Throughout this document, values are a machine-learned model's estimates of what the named functional would produce, not calculations or measurements. Some random noise has been added.

Evaluating the binding energy for one O atom in place of a host Sb atom in the first coordination shell of one Bi atom in place of a host Sb atom in zinc-blende GaSb (remark: all defects neutral) with estimated HSE06 gives about 0.2 eV.
Next is the nearest-neighbour pair of Mn substituting for Hf and the Ti interstitial in Hf0.5Zr0.5O2 in hafnia's polar orthorhombic form, with Hf and Zr in alternate (001) planes, where estimated HSE06 puts the pair binding energy (neutral charge states, negative if unbound) at 6.59 eV.
Based on estimated HSE06, the association energy (energy released on pairing, with all species neutral) for the nearest-neighbour pair of As occupying one O site and one Na atom in an interstitial position in rutile SnO2 is estimated at 1.6 eV.
Here the pairwise binding energy for the first-neighbour pair formed by an extra W atom between lattice sites and As substituting for In in InGaZnO4 (P2/m) (remark: all defects neutral) is given by estimated HSE06 as 2.7 eV.
This section concerns Na at a site normally held by Si and C on the N sublattice on neighbouring sites in β-Si3N4, whose pairing energy (isolated neutral defects minus neutral pair, positive if bound) in estimated HSE06 is 2.4 eV.
